## BL LaAgP2Se6
ML-r²SCAN+rVV10 results
remark: this method failed a lab check
separation work: 0.261 J m⁻²

## Be2SnO4 (space group P4122), (100) surface, from the bulk band edges
ML-DFT (r2SCAN) results
ionization potential: 7.09 eV

## BaSn–amorphous Al<sub>2</sub>O<sub>3</sub> interface
ML-DFT (r2SCAN) results
remark: a learned potential made the glass
rigid work of separation: 1.56 J m⁻²

## cubic Tl<sub>4</sub>CaI<sub>3</sub>Br<sub>3</sub> (space group P23)
ML-r²SCAN+rVV10 results
remark: without LO-TO splitting
highest phonon wavenumber at q = 0 (without LO–TO splitting): 174 1/cm

## Ni(001) in contact with Si-ended CoSi(111) (FeSi structure)
ML-r²SCAN+rVV10 results
remark: this method failed a lab check
work of interfacial separation per unit area: 4.23 J m⁻²

## orthorhombic Nb<sub>3</sub>DyO<sub>9</sub> (space group Pnma), (211) facet, from the bulk band edges
ML-hybrid DFT (HSE06) results
remark: 4f levels left out
ionization potential: 7.97 eV

## orthorhombic Sn<sub>8</sub>Mg<sub>3</sub>Sr<sub>3</sub> (space group Immm)
ML-DFT (r2SCAN) results
modulus of rigidity: 15.1 GPa

## MnV2S4 (space group C2/m)
ML-DFT (r2SCAN) results
remark: without LO-TO splitting
highest phonon wavenumber at q = 0 (without LO–TO splitting): 378 1/cm